Estimated by a model fitted to DFT

Calculations on a film of R3̄m SrCN₂(011̄2) on F4̄3m InSb(100) with surrogate r²SCAN+rVV10 yield a work of separation W_sep of 0.44 J m⁻².